Estimated by a model fitted to DFT

{"formula": "film of Rh(110) on ErMg(100)", "xc": "ML-predicted r²SCAN+rVV10", "interface separation energy [J m-2]": 4.87}
{"formula": "P42/mnm RuO2(101) on P-6m2 WC(10-10)", "xc": "ML-predicted r²SCAN+rVV10", "interface separation energy [J m-2]": 2.8}
{"formula": "film of cubic CdSe(110) on BeAl2O4(010)", "xc": "ML-predicted r²SCAN+rVV10", "interface separation energy [J m-2]": 0.63}
{"formula": "Au(001) on a SiC(11−20) (4H structure) substrate", "xc": "ML-predicted r²SCAN+rVV10", "remark": "this method failed its lab check", "work of interfacial separation per unit area [J m-2]": 2.33}
{"formula": "Li(110) on a VSi2(11−21) (C40 structure) substrate", "xc": "ML-predicted r²SCAN+rVV10", "remark": "this method has passed no lab check, and failed one on pairs that react", "work of interfacial separation per unit area [J m-2]": 1.68}
{"formula": "film of AgScO2(01-12) on BaTe(100)", "xc": "ML-predicted r²SCAN+rVV10", "interface separation energy [J m-2]": 0.65}
{"formula": "film of BaAg2(011) on Nb5Ge3(101)", "xc": "ML-predicted r²SCAN+rVV10", "interface separation energy [J m-2]": 1.69}
{"formula": "film of LiTl(110) on Ba2MgWO6(110)", "xc": "ML-predicted r²SCAN+rVV10", "remark": "this method failed a lab check: work of separation", "interface separation energy [J m-2]": 1.07}
{"formula": "film of VP(10-10) on Y2BiO2(103)", "xc": "ML-predicted r²SCAN+rVV10", "interface separation energy [J m-2]": 1.15}
{"formula": "film of Ag(100) on CuAl(001)", "xc": "ML-predicted r²SCAN+rVV10", "interface separation energy [J m-2]": 2.66}
{"formula": "CoAl(110) on a NiSi(111) (MnP structure) substrate", "xc": "ML-predicted r²SCAN+rVV10", "remark": "this method has passed no lab check, and failed one on pairs that react", "work of interfacial separation per unit area [J m-2]": 3.62}
{"formula": "P-3m1 PtSe2(0001) on R-3m BaTiF6(11-20)", "xc": "ML-predicted r²SCAN+rVV10", "remark": "this method failed a lab check: work of separation", "interface separation energy [J m-2]": 0.22}
{"formula": "film of YB2(11-20) on La3TaO7(001)", "xc": "ML-predicted r²SCAN+rVV10", "remark": "this method failed a lab check: work of separation", "interface separation energy [J m-2]": 2.84}
{"formula": "film of As(0001) on BaAg5(0001)", "xc": "ML-predicted r²SCAN+rVV10", "interface separation energy [J m-2]": 0.96}
{"formula": "P63/mmc Ru(10-10) on R-3m KLaO2(0001)", "xc": "ML-predicted r²SCAN+rVV10", "remark": "this method failed a lab check: work of separation", "interface separation energy [J m-2]": 0.64}
{"formula": "film of Cu3Au(100) on Cu2CdSiTe4(001)", "xc": "ML-predicted r²SCAN+rVV10", "remark": "this method failed a lab check: work of separation", "interface separation energy [J m-2]": 1.46}
{"formula": "I4/mmm NbGa3(101) on P63/mmc Sr(10-11)", "xc": "ML-predicted r²SCAN+rVV10", "interface separation energy [J m-2]": 2}
{"formula": "film of SrGa4(112) on NbP(101)", "xc": "ML-predicted r²SCAN+rVV10", "interface separation energy [J m-2]": 1.97}
{"formula": "Pnma Sb2S3(100) on Cc Cu2SiSe3(010)", "xc": "ML-predicted r²SCAN+rVV10", "interface separation energy [J m-2]": 0.33}
{"formula": "Cmcm YSi(001) on Fddd Sc2S3(001)", "xc": "ML-predicted r²SCAN+rVV10", "remark": "this method failed a lab check: work of separation", "interface separation energy [J m-2]": 1.5}
{"formula": "film of HfB2(0001) on YScO3(110)", "xc": "ML-predicted r²SCAN+rVV10", "remark": "this method failed a lab check: work of separation", "interface separation energy [J m-2]": 2.42}
{"formula": "film of BaF2(111) on RbLaS2(0001)", "xc": "ML-predicted r²SCAN+rVV10", "interface separation energy [J m-2]": 0.22}
{"formula": "film of Co2B(110) on Na2Se(111)", "xc": "ML-predicted r²SCAN+rVV10", "remark": "this method failed a lab check: work of separation", "interface separation energy [J m-2]": 0.89}
{"formula": "P21/c MoO2(10-1) on Fm-3m Rb2O(111)", "xc": "ML-predicted r²SCAN+rVV10", "remark": "this method failed a lab check: work of separation", "interface separation energy [J m-2]": 0.77}